# Predictions of a model fitted to DFT (not first-principles results)

A Sc interstitial in trigonal NaScTe$_2$ (space group P$\bar{3}$m1) (defect formation energy minimized over growth conditions) was studied in ML-r²SCAN+rVV10 with HSE06 band edges (remark: further charges may be stable), where its formation energy with the Fermi level at midgap equals 0.97 eV.
Mg on the Sr site in orthorhombic Sr$_2$Mg$_3$S$_5$ (space group Pmn2$_1$) (defect formation energy minimized over growth conditions) was studied in ML-r²SCAN+rVV10 with HSE06 band edges (remark: further charges may be stable), where its formation energy with the Fermi level at midgap equals 0.44 eV.
Sb-site C in monoclinic GaAl$_2$Sb$_3$ (space group Cc) (defect formation energy minimized over growth conditions) was studied in ML-r²SCAN+rVV10 with HSE06 band edges (remark: further charges may be stable), where its formation energy with the Fermi level at midgap equals 1.47 eV.
Within an ML model of the study of a defect (r²SCAN+rVV10, against HSE06's band edges, with one trapped carrier's self-interaction removed), As-site P in monoclinic K$_2$GeAs$_2$ (space group P2$_1$/c) (remark: further charges may be stable) is found to have an energy of formation of the defect with the Fermi energy at the gap centre, in the growth limit that favours it of -0.03 eV.
F on O's site in CaZn3O4 (space group Cm) (in the growth that favours it most) was studied in ML-r²SCAN with HSE06 band edges (remark: further charges may be stable), where its formation energy with the Fermi level at midgap equals -0.89 eV.
Within ML-r²SCAN with HSE06 band edges, Be-site Ca in chalcopyrite BeGeAs$_2$ (defect formation energy minimized over growth conditions) (remark: further charges may be stable) is found to have a formation energy with the Fermi level at midgap of 2.49 eV.
Within ML-r²SCAN+rVV10 with HSE06 band edges, S-site P in monoclinic Ba$_3$Sb$_2$S$_7$ (space group C2/c) (defect formation energy minimized over growth conditions) (remark: further charges may be stable) is found to have a formation energy with the Fermi level at midgap of 2.34 eV.
Interstitial Cu in HgCdTe2 (space group P-4m2) was studied in an ML model of the study of a defect (r²SCAN+rVV10, against HSE06's band edges) (remark: further charges may be stable), where its energy of formation of the defect with the Fermi energy at the gap centre, in the growth limit that favours it equals 0.55 eV.